Machine-learning estimates, not calculations

Crystal, Functional, Remark, Work of interfacial separation [J/m2]
VTc(100) [Pm-3m] on top of Ru2Si(001) [Pnma], surrogate r²SCAN+rVV10, -, 5.19
CoSn2(100) [I4/mcm] on top of CoGe2(110) [Cmce], surrogate r²SCAN+rVV10, -, 2.49
I4/m Ti4O5(001) on Pm-3m LaPd3(100), surrogate r²SCAN+rVV10, -, 2.53
P6/mmm FeSn(10-10) on P63mc ZnO(10-10), surrogate r²SCAN+rVV10, this method failed a lab check: work of separation, 1.37